LaMgIn4 in Immm by ML-r2SCAN => reflectance (450 nm) 65.3 %